Estimated by a model fitted to DFT

[surrogate r2SCAN+rVV10] rhombohedral Bi₄Te₃ (101̄4) covered by cementite-type Cr₃C (010) (remark: this method failed a lab check: work of separation): work of separation per unit area = 3.17 J/m^2
[surrogate r2SCAN+rVV10] C2/m Hf2Te(100) on P63/mmc Hf(10-11): work of separation per unit area = 2.73 J/m^2
[surrogate r2SCAN+rVV10] tetragonal TiAl (001) covered by hexagonal ScTe (101̄1): work of separation per unit area = 2.91 J/m^2
[surrogate r2SCAN+rVV10] tetragonal Rb₂CaH₄ (001) covered by cubic PbTe (100): work of separation per unit area = 0.34 J/m^2
[surrogate r2SCAN+rVV10] Bi (0001) in contact with Si₃N₄ (0001) (β-silicon nitride structure) (remark: this method failed its lab check): interface separation energy = 0.49 J/m^2
[surrogate r2SCAN+rVV10] tetragonal WO₃ (001) covered by orthorhombic SrRuO₃ (010) (remark: this method failed a lab check: work of separation): work of separation per unit area = 1.17 J/m^2
[surrogate r2SCAN+rVV10] C15 YNi₂ (100) covered by cubic SrPd₂ (100): work of separation per unit area = 2.5 J/m^2
[surrogate r2SCAN+rVV10] orthorhombic MoP₂ (010) covered by tetragonal HfH₂ (101): work of separation per unit area = 2.16 J/m^2
[surrogate r2SCAN+rVV10] orthorhombic AlInN₂ (010) [wurtzite (10-10)] covered by orthorhombic ZrPtGe (101) (remark: this method failed a lab check: work of separation): work of separation per unit area = 2.34 J/m^2
[surrogate r2SCAN+rVV10] c-BN (111)B covered by cubic ZrRu (111) (remark: this method failed a lab check: work of separation): work of separation per unit area = 4.35 J/m^2
[surrogate r2SCAN+rVV10] orthorhombic YGe₃ (010) covered by tetragonal TiAl₃ (101): work of separation per unit area = 2.98 J/m^2
[surrogate r2SCAN+rVV10] cubic GaAs (110) covered by D022 NbGa₃ (112) (remark: this method failed a lab check: work of separation): work of separation per unit area = 1.29 J/m^2
[surrogate r2SCAN+rVV10] P42/mnm MnF2(100) on P-3m1 CaCd2Sb2(0001): work of separation per unit area = 0.46 J/m^2
[surrogate r2SCAN+rVV10] cubic K₂Se (110) covered by tetragonal Hf₅Te₄ (110) (remark: this method failed a lab check: work of separation): work of separation per unit area = 0.74 J/m^2
[surrogate r2SCAN+rVV10] Fm-3m Pb(111) on C2/m As2Te3(001) (remark: this method failed a lab check: work of separation): work of separation per unit area = 0.5 J/m^2
[surrogate r2SCAN+rVV10] AgMg(110) on CaF2(110) (fluorite structure) (remark: this method failed a lab check: a work of adhesion's change between two substrates): interface separation energy = 0.65 J/m^2
[surrogate r2SCAN+rVV10] rhombohedral GeSb₂Te₄ (0001) covered by cubic CdF₂ (111): work of separation per unit area = 0.3 J/m^2
[surrogate r2SCAN+rVV10] tetragonal Ga₂AsP (100) [zincblende (110)] covered by cubic TiRu (111) (remark: this method failed a lab check: work of separation): work of separation per unit area = 3.27 J/m^2
[surrogate r2SCAN+rVV10] Hf(0001) on LaInO3(001) (orthorhombic perovskite structure) (remark: this method failed a lab check: a work of adhesion's change between two substrates): interface separation energy = 3.93 J/m^2
[surrogate r2SCAN+rVV10] trigonal MgBr₂ (0001) covered by tetragonal AgGaS₂ (101): work of separation per unit area = 0.19 J/m^2
[surrogate r2SCAN+rVV10] R-3c Ni3C(10-14) on Fm-3m CaTe(100) (remark: this method failed a lab check: work of separation): work of separation per unit area = 1.64 J/m^2
[surrogate r2SCAN+rVV10] orthorhombic TlF₃ (101) covered by tetragonal NbAs (103) (remark: this method failed a lab check: work of separation): work of separation per unit area = 2.29 J/m^2
[surrogate r2SCAN+rVV10] hexagonal ScTe (101̄1) covered by orthorhombic HfSi₂ (021): work of separation per unit area = 1.76 J/m^2
[surrogate r2SCAN+rVV10] hexagonal InN (0001)A covered by hexagonal YGa₂ (0001) (remark: this method failed a lab check: work of separation): work of separation per unit area = 3.18 J/m^2
[surrogate r2SCAN+rVV10] hexagonal Co (101̄0) covered by cubic HfW₂ (111): work of separation per unit area = 4.79 J/m^2
[surrogate r2SCAN+rVV10] rhombohedral CaCN₂ (112̄0) covered by orthorhombic NiSi (011) (remark: this method failed a lab check: work of separation): work of separation per unit area = 1.1 J/m^2
[surrogate r2SCAN+rVV10] trigonal IrGe₄ (101̄1) covered by monoclinic HfTe₃ (001): work of separation per unit area = 0.51 J/m^2
[surrogate r2SCAN+rVV10] Re(0001) on Ta2C(0001) (anti-CdI2 structure) (remark: this method has passed no lab check, and failed one on pairs that react): interface separation energy = 5.77 J/m^2
[surrogate r2SCAN+rVV10] cubic AgCl (100) covered by fluorite-type PtIn₂ (111) (remark: this method failed a lab check: work of separation): work of separation per unit area = 0.93 J/m^2
[surrogate r2SCAN+rVV10] Pbcn MgNb2O6(100) on Fddd Ag2SO4(001): work of separation per unit area = 1.02 J/m^2
[surrogate r2SCAN+rVV10] SiO₂ (110) (I4̄2d) covered by monoclinic TaSb₂ (201̄) (remark: this method failed a lab check: work of separation): work of separation per unit area = 0.99 J/m^2
[surrogate r2SCAN+rVV10] cubic LaMg (110) covered by hcp Er (101̄0): work of separation per unit area = 1.8 J/m^2